Machine-learning estimates, not calculations

estimated r2SCAN+rVV10 predicts that ScF3(110) on top of CaMg2Bi2(0001) has a work of separation of 0.6 J/m².

estimated r2SCAN+rVV10 gives Ca4Al6O13(100) on top of Mg3NF3(100) a work of separation of 1.4 J/m².

estimated r2SCAN+rVV10 gives Pt2Si(112) on top of CuInS2(110) (remark: this method failed a lab check: work of separation) a work of separation of 1.5 J/m².

estimated r2SCAN+rVV10 predicts that Bi2Se3(0001) on top of RbHoS2(0001) has a work of separation of 0.3 J/m².

estimated r2SCAN+rVV10 predicts that Ca2AsI(0001) on top of CaMg2As2(0001) has a work of separation of 0.2 J/m².

estimated r2SCAN+rVV10 gives P-6m2 ZrTe(10-10) on P63/mmc Zr(10-10) a work of separation of 2 J/m².

estimated r2SCAN+rVV10 gives Zn(0001) on top of BaGeO3(001) (remark: this method failed a lab check: work of separation) a work of separation of 0.7 J/m².

estimated r2SCAN+rVV10 predicts that Pm-3m YAg(110) on Pbcn Rh2S3(010) (remark: this method failed a lab check: work of separation) has a work of separation of 3.2 J/m².

estimated r2SCAN+rVV10 predicts that Fm-3m Li2S(111) on I4/mmm Sr4P2O(001) has a work of separation of 0.7 J/m².

estimated r2SCAN+rVV10 predicts that K(110) on top of ScB12(110) has a work of separation of 1.5 J/m².

estimated r2SCAN+rVV10 gives NbSb2(20-1) on top of NbB2(10-11) a work of separation of 1.7 J/m².

estimated r2SCAN+rVV10 predicts that fcc Co(100) on top of Pd2Ge(11-21) has a work of separation of 3.5 J/m².

estimated r2SCAN+rVV10 predicts that Zr3Al3C5(0001) on top of Be(10-11) has a work of separation of 2.3 J/m².

estimated r2SCAN+rVV10 predicts that a film of Ni(001) on Sn-terminated Ti2SnC(0001) (211 MAX structure) (remark: this method has passed no lab check, and failed one on pairs that react) has a work of separation of 3.6 J/m².

estimated r2SCAN+rVV10 gives PaOBr3(10-1) on top of MgI2(01-11) a work of separation of 0.2 J/m².

estimated r2SCAN+rVV10 predicts that Al(100) on top of SiC(110) [F-43m] (remark: this method failed a lab check: work of separation) has a work of separation of 2.6 J/m².

estimated r2SCAN+rVV10 gives SnF3(111) on top of Ar(111) a work of separation of 0.1 J/m².

estimated r2SCAN+rVV10 gives Fddd TiSi2(010) on P63/mmc Hf(0001) a work of separation of 3.8 J/m².

estimated r2SCAN+rVV10 gives Mo5Ge3(110) on top of NbPd3(101) a work of separation of 4.2 J/m².

estimated r2SCAN+rVV10 predicts that CaNb2O4(011) on top of ZnV2O6(10-1) has a work of separation of 2.2 J/m².

estimated r2SCAN+rVV10 gives TbTe(100) on top of HfS2(0001) (remark: this method failed a lab check: work of separation) a work of separation of 0.7 J/m².

estimated r2SCAN+rVV10 gives TiSe(10-10) on top of TbMg(100) a work of separation of 2.1 J/m².

estimated r2SCAN+rVV10 predicts that HfN(100) on top of ZrSi2(001) has a work of separation of 2.1 J/m².

estimated r2SCAN+rVV10 predicts that Cu3Sn(021) on top of Ho(10-11) has a work of separation of 2.7 J/m².

estimated r2SCAN+rVV10 gives TaSi2(0001) on top of NbIr(101) a work of separation of 5 J/m².

estimated r2SCAN+rVV10 gives P63/mmc TaS2(0001) on Im-3m Na(100) a work of separation of 1.5 J/m².

estimated r2SCAN+rVV10 predicts that Pm-3n V3Ge(111) on I41md NbP(001) has a work of separation of 4.8 J/m².

estimated r2SCAN+rVV10 gives Fm-3m Co2MnGa(100) on P63/mmc Dy(10-10) a work of separation of 3.5 J/m².

estimated r2SCAN+rVV10 predicts that C2/m TiO(20-1) on Fm-3m K2O(111) (remark: this method failed a lab check: work of separation) has a work of separation of 1.4 J/m².

estimated r2SCAN+rVV10 gives WS2(0001) on top of Ge2As2Te5(0001) a work of separation of 0.3 J/m².

estimated r2SCAN+rVV10 predicts that F-43m AlSb(110) on P63/mmc WSe2(0001) has a work of separation of 0.2 J/m².

estimated r2SCAN+rVV10 predicts that ZnP2(001) on top of Sr2SnS4(010) has a work of separation of 0.6 J/m².